Machine-learning estimates, not calculations

Q: What does estimated r2SCAN+rVV10 give for orthorhombic MgSiN₂(100) on top of trigonal Sm₂O₂S(011̄1)?
A: The work of separation per unit area is 1.7 J/m^2.